Within ML-r2SCAN, LiCu2TaTe2Se2 in P222 is found to have a shear modulus μ of 13.7 GPa.
Li3MgNbO5 in #2 was studied in ML-r2SCAN, where its hole effective mass equals 2.94 m_e.
non-crystalline 73.4SiO2·17.7B2O3·5.1Al2O3·3.8Y2O3 was studied in ML-r2SCAN (remark: a learned potential made the glass), where its dielectric constant κ (static) equals 4.52.
Within ML-r2SCAN, Ti2RuS4 in C2/m is found to have a plasma frequency of 2.66 eV.
CaGa2Si6O16 in #1 was studied in ML-r2SCAN, quasi-harmonic to first order, where its direction-averaged linear expansion coefficient αL(300 K) computed with the r2SCAN functional equals 3.6 ppm/°C.
Within ML-r2SCAN, In2Fe3CuSnS3 in #99 is found to have a plasma frequency of 2.16 eV.
Y6HgI12 in #148 was studied in ML-PBEsol, where its E_f equals -1.22 eV/atom.
Within ML-r2SCAN with HSE06 band edges, the O_i defect in CaPbW2O8 in #82 (remark: further charges may be stable) is found to have an ε(+/0) − Ev of 0.67 eV.
CuAu(101) in contact with ZrO2(110) (polar orthorhombic hafnia structure) was studied in ML-r2SCAN+rVV10 with HSE06 band edges, where its n-SBH equals 2.48 eV.
Nb3Si on amorphous Al2O3 with 4.5 O/nm² between them was studied in ML-r2SCAN (remark: a learned potential made the glass; this method failed a lab check), where its effective work function equals 4.27 eV.
Within ML-r2SCAN+rVV10 with HSE06 band edges, P21/c MoO2(10-1) on I4/mmm Bi2O2Se(112) (remark: this method failed a lab check) is found to have an n-SBH of -0.09 eV.
Within ML-r2SCAN with HSE06 band edges, interstitial H in SrO2 in Pnma (remark: further charges may be stable) is found to have an ε(0/-) − Ev of 1.30 eV.
Within ML-HSE06, Ce3Zr9Zn3P6N28 in #36 is found to have a predicted E_gap of 0.91 eV.
The (110) surface of Hf3TaN4 in Pm-3m was studied in ML-r2SCAN, where its surface energy per unit area equals 2.09 J/m².
NaFeMoO5 in #15 was studied in ML-r2SCAN, where its bulk modulus B equals 51.3 GPa.
Within ML-r2SCAN, crystalline PdRu deposited on a-HfO2, with 7 O/nm² at the interface (remark: a learned potential made the glass) is found to have an unrelaxed work of separation of 1.89 J/m².
L-Mg2NF(101) on a zircon-type ZrSiO4(110) substrate was studied in ML-r2SCAN+rVV10 with HSE06 band edges, where its valence band offset ΔEv (positive if lower in ZrSiO4) equals 3.60 eV.
Bi2ZnPdO6(02-21) surface in #146 was studied in ML-r2SCAN, where its ionization energy equals 5.32 eV.
Within ML-r2SCAN, Zn5Al4S11 in #162 is found to have an electron effective mass of 0.36 m_e.
Within ML-r2SCAN with HSE06's shift, amorphous Zn41Al35Si24 oxide (remark: a learned potential made the glass; this method failed a lab check) is found to have a predicted Eg (Tauc) of 4.09 eV.
Within ML-r2SCAN and r2SCAN+rVV10, CsHg3Br7 in #12 is found to have a high-frequency relative permittivity of 4.11.
Within ML-r2SCAN+rVV10 with HSE06 band edges, Cu(111) in contact with YOF(0001) (rhombohedral oxyfluoride type) is found to have an n-SBH of 3.34 eV.
Within ML-r2SCAN, Hf3Si5 in Fdd2 is found to have an E_f of -0.57 eV/atom.
Within ML-r2SCAN, Ti3SnTe2O12 in P-3m1 is found to have a static dielectric constant ε0 of 46.5.